- Pt3Pd4P2 (P-1, #2): ML-r²SCAN plasma frequency 3.71 eV
- VTa3Ba4O12 (Im-3m, #229): ML-r2SCAN+U plasma frequency 1.96 eV
- SnPd3Mg12 (P4/mmm, #123): ML-r²SCAN plasma frequency 5.76 eV
- RuTh3Te2 (P4/mmm, #123): ML-r2SCAN+rVV10 plasma frequency 3.32 eV
- SnAgLa (Pnma, #62): ML-r²SCAN plasma frequency 1.24 eV
- RuZrHfTe (P4/nmm, #129): ML-r²SCAN plasma frequency 3.58 eV
- ordered Ba1.5Ca1.5DyAs6 (Pmmn, #59): ML-r²SCAN plasma frequency 2.79 eV
- YP3 (Pmm2, #25): ML-r²SCAN plasma frequency 0.99 eV
- Mn3O5F (P2/m, #10): ML-r2SCAN+U plasma frequency 1.97 eV
- Ag4ScMg8Er2 (I4/m, #87): ML-r²SCAN plasma frequency 3.66 eV
- MnCoLa (P2_1/c, #14): ML-r²SCAN plasma frequency 1.77 eV
- Ni3Ga10ScTb2Sr4 (P-4m2, #115): ML-r²SCAN plasma frequency 3.06 eV